Output of a DFT surrogate for possibly hypothetical materials (not simulated directly)

compound, method, remark, work of separation [J/m2]
Ti3Se4(10-10)/Co2B(101) stack, ML-r²SCAN+rVV10, this method failed a lab check, 2.25
Ca3AsN(110)/Ti5Si4(101) stack, ML-r²SCAN+rVV10, this method failed a lab check, 1.81
I-42d CaGeN2(001) on F-43m CdS(100), ML-r²SCAN+rVV10, this method failed a lab check, 2.30
monoclinic MoO2(010)/Ni3Sn4(001) stack, ML-r²SCAN+rVV10, this method failed a lab check, 1.15